The following values are all machine-learning estimates of the named functional's results, rather than calculations or measurements. Some random noise has been added.

Our ML-predicted r2SCAN+rVV10 estimate of the relaxed work of separation (cost per unit area of detaching the film, with the impurity on the more favourable face) for an overlayer of Al3Sc(111) on rutile-type MgF2(110) with 9.3e14 atoms/cm² of Mn at the buried interface (remark: this method failed a lab check: a work of adhesion's change between two substrates) is 0.78 J/m².
The relaxed work of separation that ML-predicted r2SCAN+rVV10 assigns to a film of Y(0001) on β-YF3-type YF3(010) with B impurities at 6.3e14 cm⁻² at the interface (remark: this method failed a lab check: a work of adhesion's change between two substrates) is about 0.7 J/m².
The entry for TaN-ended ε-TaN-type TaN(11-21) covered first with N impurities at 8.6e14 cm⁻² and then with Tl(0001) (remark: this method has passed no lab check, and failed one on pairs that react) records the ML-predicted r2SCAN+rVV10 relaxed work of adhesion as 0.8 J/m².
ML-predicted r2SCAN+rVV10 relaxed film-substrate work of separation for the W(110)/ZrN(001) (rock salt structure) boundary decorated with 9.5 atoms/nm² of C (remark: this method has passed no lab check, and failed one on pairs that react): 3.1 J/m².
The ML-predicted r2SCAN+rVV10 result for the relaxed separation work of the TiAl(101)/Ti-ended Ti2SnC(0001) (211 MAX structure) interface with a sheet density of 1.1e15 N atoms per cm² (remark: this method has passed no lab check, and failed one on pairs that react) is 4.7 J/m2.
Turning to Mo(110) bonded to B-ended aluminium diboride-type TiB2(0001) with 11.8 F atoms per square nanometre in between (remark: this method has passed no lab check, and failed one on pairs that react), the ML-predicted r2SCAN+rVV10 work of adhesion (energy per area to part the interface into relaxed surfaces, leaving the impurity where the energy is lower) amounts to 0.5 J/m².
Modelling the Sb(0001)/anti-CdI2-type Ta2C(01-11) boundary decorated with 4.9e14 N atoms per square centimetre (remark: this method has passed no lab check, and failed one on pairs that react) with ML-predicted r2SCAN+rVV10, one finds that the relaxed work of separation (cost per unit area of detaching the film, with the impurity on the more favourable face) is 0.6 J/m2.
Modelling Au(111) on TiN(110) (rock salt structure) with 2.0 atoms/nm² of S between them (remark: not checked against measurements) with ML-predicted r2SCAN, one finds that the separation energy per unit area (after relaxation, impurity kept on the side that minimizes the energy) is about 0.8 J/m2.
The ML-predicted r2SCAN+rVV10 number for the interfacial work of separation of the Mo(110)/NaCl(110) (rock salt structure) interface after the addition of 9.1 N atoms per square nanometre (remark: this method failed a lab check: a work of adhesion's change between two substrates) is about 0.6 J/m2.
Evaluating the relaxed work of separation (cost per unit area of detaching the film, with the impurity on the more favourable face) for NiAl(110)/N-ended Ta2N(-12-11) (ε-Fe2N structure) with 9.8 atoms of P per square nanometre between film and substrate (remark: not checked against measurements) with ML-predicted r2SCAN gives 1.5 J/m².
Entry for CuZn(110) on Mg-ended KMgF3(001) (cubic perovskite structure) with 7.4 atoms/nm² of F between them (remark: not checked against measurements): ML-predicted r2SCAN relaxed separation work (lower of the values for leaving the impurity on the film or on the substrate) = 0.5 J/m².
For the work of separation of Ag(001) deposited over Si impurities at 1.3e15 cm⁻² on rhombohedral MoB2-type MoB2(10-14) (remark: this method has passed no lab check, and failed one on pairs that react), ML-predicted r2SCAN+rVV10 yields 1.96 J/m².
Modelling a layer of Na(110) on a substrate of Si-ended CoSi(111) (FeSi structure) with 1.40 ML of H sandwiched between them (remark: this method has passed no lab check, and failed one on pairs that react) with ML-predicted r2SCAN+rVV10, one finds that the work of separation is 1.4 J/m2.
